| Formula | Space group | Theory | Remark | Highest zone-center phonon [cm-1] |
|---|---|---|---|---|
| Ga3Te2S | Cmcm | ML-HSEsol | without LO-TO splitting | 379 |
| HoAgTe$_{2}$ | P2$_{1}$2$_{1}$2$_{1}$ | ML-r2SCAN meta-GGA | without LO-TO splitting | 158 |